Properties predicted by machine learning for known or invented materials.

Calculations on the GaAsSb (25% Sb)–AlGaAs (81.25% Al) heterointerface, coherently strained to (001)-oriented GaAs with ML-HSE06 + SOC (remark: this method failed a lab check) yield a hole barrier from the first layer into the second of 0.88 eV.

With ML-HSE06 + SOC, we obtain for the InGaAs (6.25% In)–Si heterointerface, coherently strained to (001)-oriented GaAs (remark: this method failed a lab check) a hole barrier from the first layer into the second of 0.13 eV.